Estimated by a model fitted to DFT

hexagonal MgB2(0001) grown on hexagonal WC(10-11) / ML-predicted r²SCAN+rVV10 / work of separation (WoS): 4.94 J m⁻²
hexagonal Ti(10-11) grown on cubic Y2O3(110) / ML-predicted r²SCAN+rVV10 (remark: this method failed a lab check: work of separation) / work of separation (WoS): 2.36 J m⁻²
Ga(010) on Ta2B(101) (CuAl2 structure) / ML-predicted r²SCAN+rVV10 (remark: this method has passed no lab check, and failed one on pairs that react) / interfacial cleavage energy: 3.77 J m⁻²
P6/mmm LaZn5(11-21) on P4/mmm TiAl(101) / ML-predicted r²SCAN+rVV10 / work of separation (WoS): 2.72 J m⁻²
cubic ScSb(100) grown on tetragonal Hf3Te2(001) / ML-predicted r²SCAN+rVV10 / work of separation (WoS): 0.34 J m⁻²
cubic TiN(100) grown on tetragonal Fe2B(211) / ML-predicted r²SCAN+rVV10 / work of separation (WoS): 2.3 J m⁻²
hexagonal TaB2(10-11) grown on cubic GaSb(110) / ML-predicted r²SCAN+rVV10 (remark: this method failed a lab check: work of separation) / work of separation (WoS): 1.22 J m⁻²
P21/c Pt5Se4(001) on P213 RhSi(100) / ML-predicted r²SCAN+rVV10 / work of separation (WoS): 1.59 J m⁻²
1T-PtTe2(0001) grown on monoclinic NbSe3(10-1) / ML-predicted r²SCAN+rVV10 / work of separation (WoS): 0.29 J m⁻²
CrB-type TaB(001) grown on β′-TaRu(110) / ML-predicted r²SCAN+rVV10 / work of separation (WoS): 5.75 J m⁻²
tetragonal TaAs(001) grown on orthorhombic TiSi(110) / ML-predicted r²SCAN+rVV10 / work of separation (WoS): 3.25 J m⁻²
orthorhombic ZrSi(111) grown on rhombohedral LiTaO3(11-20) / ML-predicted r²SCAN+rVV10 (remark: this method failed a lab check: work of separation) / work of separation (WoS): 1.42 J m⁻²
fcc Rh(111) grown on monoclinic Pd5B2(201) / ML-predicted r²SCAN+rVV10 / work of separation (WoS): 3.78 J m⁻²
Pd2Si(11−21) covered by Pb(111) / ML-predicted r²SCAN+rVV10 (remark: this method has passed no lab check, and failed one on pairs that react) / interfacial cleavage energy: 1.57 J m⁻²
fluorite-type PtIn2(110) grown on tetragonal MnF2(110) / ML-predicted r²SCAN+rVV10 (remark: this method failed a lab check: work of separation) / work of separation (WoS): 0.63 J m⁻²
cubic AuZn(110) grown on orthorhombic Ta5B6(010) / ML-predicted r²SCAN+rVV10 / work of separation (WoS): 3.07 J m⁻²
α-Pa(110) grown on L10 MnPt(110) / ML-predicted r²SCAN+rVV10 / work of separation (WoS): 4.16 J m⁻²
tetragonal WB(001) grown on 413 MAX phase AlTi4N3(0001) / ML-predicted r²SCAN+rVV10 / work of separation (WoS): 5.67 J m⁻²
fcc Pd(110) grown on rock-salt LiI(100) / ML-predicted r²SCAN+rVV10 (remark: this method failed a lab check: work of separation) / work of separation (WoS): 1.07 J m⁻²
tetragonal CuAu(110) grown on orthorhombic SrGa2Te4(010) / ML-predicted r²SCAN+rVV10 (remark: this method failed a lab check: work of separation) / work of separation (WoS): 0.79 J m⁻²
orthorhombic KAuO2(010) grown on tetragonal CuGaSe2(101) / ML-predicted r²SCAN+rVV10 / work of separation (WoS): 0.39 J m⁻²
orthorhombic CaAg(001) grown on hexagonal ScB2(11-20) / ML-predicted r²SCAN+rVV10 / work of separation (WoS): 2.36 J m⁻²
I4/mcm Ta5Ge3(110) on I4/mmm KrF2(101) / ML-predicted r²SCAN+rVV10 (remark: this method failed a lab check: work of separation) / work of separation (WoS): 7.1 J m⁻²
hexagonal Mg(0001) grown on pyroxene-type BiGaO3(010) / ML-predicted r²SCAN+rVV10 (remark: this method failed a lab check: work of separation) / work of separation (WoS): 0.49 J m⁻²
cubic V3Sb(111) grown on hexagonal AlN(0001)A / ML-predicted r²SCAN+rVV10 (remark: this method failed a lab check: work of separation) / work of separation (WoS): 3.71 J m⁻²
P21/c As2Se3(010) on R-3m KTbS2(10-14) / ML-predicted r²SCAN+rVV10 / work of separation (WoS): 0.3 J m⁻²
tetragonal Zr3Ge(100) grown on oP10-CrB4(100) / ML-predicted r²SCAN+rVV10 / work of separation (WoS): 5.39 J m⁻²
Pm-3m YZn(110) on Pm-3m CuAu3(110) / ML-predicted r²SCAN+rVV10 / work of separation (WoS): 3.38 J m⁻²
AuCu3-type TmIn3(110) grown on cubic HfW2(110) / ML-predicted r²SCAN+rVV10 / work of separation (WoS): 3.37 J m⁻²
P-62m Pd2Ge(11-21) on Pnnm OsSb2(010) / ML-predicted r²SCAN+rVV10 (remark: this method failed a lab check: work of separation) / work of separation (WoS): 1.97 J m⁻²
B2 YAg(110) grown on orthorhombic K2PtS2(011) / ML-predicted r²SCAN+rVV10 (remark: this method failed a lab check: work of separation) / work of separation (WoS): 0.89 J m⁻²
fcc Pt(111) grown on tetragonal NbTe4(111) / ML-predicted r²SCAN+rVV10 / work of separation (WoS): 2.08 J m⁻²